ML-r²SCAN with HSE06 band edges predicts that a substitutional F impurity at the O site (F_O) in SiO2 in Cc (growth conditions giving the lowest defect formation energy) (remark: further charges may be stable) has an E_f(q = 0, E_F = E_VBM) of 2.4 eV.
ML-r2SCAN predicts that Zn3Y2O6 in R3m has a maximum longitudinal piezoelectric stress coefficient of 0.2 C/m².
ML-r2SCAN predicts that Ca8InGa2 in C2/m has an elastic stiffness C13 of 14 GPa.
ML-r²SCAN+rVV10 with HSE06 band edges gives a substitutional Sc impurity at the La site (Sc_La) in CaLaAgTe3 in P21/m (growth conditions giving the lowest defect formation energy) (remark: further charges may be stable) an E_f(q = 0, E_F = E_VBM) of 0.7 eV.
ML-r²SCAN+rVV10 with HSE06 band edges gives a cubic sodium chloride (110)/orthorhombic Ag2BaSnS4(001) junction a conduction-band edge of NaCl above that of Ag2BaSnS4 of 2.2 eV.
ML-r2SCAN predicts that the (100) facet of tetragonal In2S3 has a predicted band gap energy at the crystal face of 1.2 eV.
ML-r²SCAN+rVV10 shifted to the HSE06 gap gives K3ZnBr5 in I4/mcm a reciprocal dispersive power of 36.
ML-r2SCAN gives La4Mn5Ge6 in Cmc21 an elastic stiffness C11 of 137 GPa.